Mg2InVO6 (R3) by ML-DFT-r2SCAN => high-frequency relative permittivity 5.09